# A fitted model's guesses for possibly hypothetical materials (not calculations)

Cd₂P₇I (space group P2₁3)
functional: ML-r²SCAN
B_0: 39 GPa

HfNbAs₂Te₂ (space group Imm2)
functional: ML-r²SCAN
predicted E_g: 0.0 eV